Within ML-r2SCAN meta-GGA, Rb<sub>3</sub>AuO<sub>6</sub> (Cmc2<sub>1</sub>) is found to have a c-axis hole effective mass of 11.6 m0.
Within ML-r²SCAN+U, Sr<sub>9</sub>Np<sub>2</sub>Bi<sub>4</sub>B<sub>12</sub>O<sub>27</sub> (R-3) is found to have a c-axis hole effective mass of 6.1 m0.
Within ML-r2SCAN meta-GGA, ZnS<sub>2</sub>O<sub>6</sub>F<sub>2</sub> (P-3) is found to have a c-axis hole effective mass of 8.1 m0.
Within ML-r2SCAN meta-GGA, Sr<sub>2</sub>LaCu<sub>2</sub>GaO<sub>7</sub> (Ima2) is found to have a c-axis hole effective mass of 0.47 m0.
MnSn<sub>2</sub>O<sub>4</sub> (P4<sub>2</sub>/mbc) was studied in ML-r²SCAN+U, where its c-axis hole effective mass equals 4.2 m0.
Within ML-r2SCAN meta-GGA, KLiU<sub>2</sub>O<sub>5</sub> (I4/mcm) is found to have a c-axis hole effective mass of 18.4 m0.
CsTa₄Cl₁₁ (Pmma, #51) was studied in ML-r2SCAN meta-GGA, where its c-axis hole effective mass equals 4.8 m0.
Within ML-r2SCAN meta-GGA, ZnPd<sub>3</sub>O<sub>6</sub> (Cmmm) is found to have a c-axis hole effective mass of 0.54 m0.
Within ML-r²SCAN+rVV10, Tl2Sc2GeS4 (Fmm2) is found to have a c-axis hole effective mass of 0.57 m0.
Within ML-r2SCAN meta-GGA, Sr<sub>4</sub>Se<sub>4</sub>S<sub>3</sub>O<sub>9</sub> (P2<sub>1</sub>) is found to have a c-axis hole effective mass of 4.3 m0.
BiNb(SO<sub>4</sub>)<sub>2</sub> (P-3) was studied in ML-r2SCAN meta-GGA, where its c-axis hole effective mass equals 6.0 m0.
Within ML-r²SCAN+rVV10, FrKS (P4/nmm) is found to have a c-axis hole effective mass of 2.63 m0.
Within ML-r²SCAN+U+rVV10, cesium hexabromotungstate(V) (R3m) is found to have a c-axis hole effective mass of 4.5 m0.
Within ML-r2SCAN meta-GGA, CuPuO<sub>3</sub> (Pnma) is found to have a c-axis hole effective mass of 3.5 m0.
Within ML-r²SCAN+U, BiFeY2O6 (R3) is found to have a c-axis hole effective mass of 4.8 m0.
CaSi<sub>3</sub>O<sub>7</sub> (R3m) was studied in ML-r2SCAN meta-GGA, where its c-axis hole effective mass equals 3.0 m0.
V<sub>2</sub>Bi<sub>3</sub>Te<sub>3</sub>I<sub>3</sub>Br<sub>4</sub> (P-1) was studied in ML-r²SCAN+rVV10, where its c-axis hole effective mass equals 6.8 m0.
Within ML-r2SCAN meta-GGA, Sr<sub>2</sub>ScGdO<sub>5</sub> (Cmc2<sub>1</sub>) is found to have a c-axis hole effective mass of 4.9 m0.
MgLa2S4 (R-3m) was studied in ML-r²SCAN+rVV10, where its c-axis hole effective mass equals 0.46 m0.
Within ML-r2SCAN meta-GGA, KBeN (Cmce) is found to have a c-axis hole effective mass of 2.46 m0.
C<sub>15</sub>H<sub>22</sub>N<sub>2</sub> (P2<sub>1</sub>) was studied in ML-r²SCAN+rVV10, where its c-axis hole effective mass equals 8.4 m0.
Within ML-r2SCAN meta-GGA, InAlWO6 (P-31c) is found to have a c-axis hole effective mass of 1.47 m0.
Tl<sub>6</sub>U<sub>3</sub>Cl<sub>14</sub> (P3) was studied in ML-r²SCAN+U+rVV10, where its c-axis hole effective mass equals 21.0 m0.
Within ML-r²SCAN+U, BaCoInO<sub>6</sub> (P312) is found to have a c-axis hole effective mass of 6.6 m0.